ML estimates for known or invented materials (not simulated directly).

Calculations on Cu$_4$Al$_5$ in I4/mmm, #139 with ML-DFT (r2SCAN) yield a B/G ratio of 2.56.
Calculations on Ni$_2$H$_7$O$_2$Br$_3$ in P-1, #2 with ML-r2SCAN+rVV10 yield a B/G ratio of 2.02.
With ML-r2SCAN+rVV10, we obtain for InHf4S4Se4 in R3m a B/G ratio of 1.59.
With ML-DFT (r2SCAN), we obtain for VMo2Si in Ama2 a B/G ratio of 1.72.
With ML-DFT (r2SCAN), we obtain for CdPtP$_2$O$_7$ in Imma, #74 a B/G ratio of 2.48.
Calculations on Co$_2$TaGe in I4/mmm, #139 with ML-DFT (r2SCAN) yield a B/G ratio of 3.57.
With ML-DFT (r2SCAN), we obtain for Ba$_2$RhZn$_4$ in I4/mmm, #139 a B/G ratio of 2.15.
With ML-r2SCAN+rVV10, we obtain for LaRhHg$_2$ in Cmcm, #63 a B/G ratio of 3.97.
With ML-DFT (r2SCAN), we obtain for La2Rh4GaP3 in P-4m2 a B/G ratio of 2.97.
With ML-DFT (r2SCAN), we obtain for Pb2(GaO3)F in P321 a B/G ratio of 2.38.
Calculations on Sb2P4H6C9 in P-1 with ML-r2SCAN+rVV10 yield a B/G ratio of 1.44.
With ML-DFT (r2SCAN), we obtain for MgMo4GaC2 in P-6m2 a B/G ratio of 1.79.
With ML-DFT (r2SCAN), we obtain for Ir$_8$RuN$_2$ in Pm-3m, #221 a B/G ratio of 1.82.
With ML-DFT (r2SCAN), we obtain for Mg$_5$Al$_{10}$Ag$_6$Mo$_3$Rh$_{12}$ in P4/mmm, #123 a B/G ratio of 2.07.
With ML-DFT (r2SCAN), we obtain for Al$_3$O$_4$(OH) in Cc, #9 a B/G ratio of 1.51.
With ML-DFT (r2SCAN), we obtain for Pb$_3$S$_2$ClO$_6$F in P2$_1$/c, #14 a B/G ratio of 2.38.
With ML-r2SCAN+rVV10, we obtain for Ca2LuInSe4 in Cmmm a B/G ratio of 1.62.
With ML-DFT (r2SCAN), we obtain for SrCo$_2$P$_2$ in I4/mmm, #139 a B/G ratio of 1.62.
With ML-DFT (r2SCAN), we obtain for Ca$_4$GaSnN$_2$ in P-6m2, #187 a B/G ratio of 1.49.
With ML-r2SCAN+U, we obtain for BaSrGa$_2$O$_6$ in P4/mmm, #123 a B/G ratio of 2.03.
With ML-DFT (r2SCAN), we obtain for Sc$_6$CoGePb$_6$ in P6$_3$/mmc, #194 a B/G ratio of 1.80.
Calculations on CoRh$_5$Se in P4/mmm, #123 with ML-DFT (r2SCAN) yield a B/G ratio of 2.21.
Calculations on Sc$_5$ZnAs$_2$ in I4/mcm, #140 with ML-DFT (r2SCAN) yield a B/G ratio of 1.63.
With ML-DFT (r2SCAN), we obtain for LaAl2Ru2 in I4/mmm a B/G ratio of 3.96.